Approximate values from a learned model for possibly hypothetical materials (not first-principles results).

When trigonal F₃₁FeNaPd₇ in P3̄1m is calculated with ML-r2SCAN+U+rVV10 (remark: without LO-TO splitting), the ω_max(Γ) is 657 cm^-1.

We ran ML-r2SCAN+rVV10 on orthorhombic CaBr₂ (calcium dibromide) in Pnma (remark: without LO-TO splitting) and found that its ω_max(Γ) is 224 cm^-1.

When monoclinic As₅Li₁₁Ti in Cm is calculated with ML-r2SCAN+rVV10 (remark: without LO-TO splitting), the ω_max(Γ) is 474 cm^-1.

We ran ML-r2SCANh on orthorhombic B₆Ca₃GeO₁₈Si₂ in Pbcm (remark: without LO-TO splitting) and found that its ω_max(Γ) is 1390 cm^-1.